# Approximate values from a learned model for possibly hypothetical materials (not calculations)

ML-r2SCAN with HSE06 band edges run on Nb3Te4/SiGe (001) metal-semiconductor junction (remark: this method failed a lab check) finished: electron Schottky barrier = 0.67 eV
ML-r2SCAN with HSE06 band edges run on Er3Si5/ZnO (10-10) metal-semiconductor junction (remark: this method failed a lab check; 4f levels left out) finished: electron Schottky barrier = -0.40 eV
ML-r2SCAN with HSE06 band edges run on NiSb2/InGaAs2 (001) metal-semiconductor junction (remark: this method failed a lab check) finished: electron Schottky barrier = 0.09 eV
ML-r2SCAN with HSE06 band edges run on LaIr5 on InGaAs2(110) (remark: this method failed a lab check) finished: electron Schottky barrier = -0.14 eV
ML-r2SCAN with HSE06 band edges run on TiRh3/Si (001) metal-semiconductor junction, with Sr segregated at the interface (remark: this method failed a lab check) finished: electron Schottky barrier = 0.47 eV
ML-r2SCAN with HSE06 band edges run on VP4/ZnO (0001) metal-semiconductor junction (remark: this method failed a lab check) finished: electron Schottky barrier = -0.24 eV
ML-r2SCAN with HSE06 band edges run on HfGe/AlGaN2 (000-1) metal-semiconductor junction (remark: this method failed a lab check) finished: electron Schottky barrier = 1.68 eV
ML-r2SCAN with HSE06 band edges run on RhPb2/SiGe (110) metal-semiconductor junction (remark: this method failed a lab check) finished: electron Schottky barrier = 0.76 eV
ML-r2SCAN with HSE06 band edges run on VIr3 on InP(110) (remark: this method failed a lab check) finished: electron Schottky barrier = 0.32 eV
ML-r2SCAN with HSE06 band edges run on La3Sn7 on BP(001) (remark: this method failed a lab check) finished: electron Schottky barrier = 0.99 eV
ML-r2SCAN with HSE06 band edges run on MgAu on ZnO(0001) (remark: this method failed a lab check) finished: electron Schottky barrier = -0.36 eV
ML-r2SCAN with HSE06 band edges run on ErGa2 on Si(111) (remark: this method failed a lab check; 4f levels left out) finished: electron Schottky barrier = 0.30 eV